Estimates, from a fitted model

ML-estimated shear modulus G [GPa]
BaCrPSeO8, 32
Fe0.9147Cd0.0283O, 51
Ag2AlB2, 59
Co2Ir, 120
Zr5Al1.07Ge1.93, 70
SbSiSr, 27
thulium(III) telluride (Tm2Te3), 24
Cl6I6La2Sr3, 13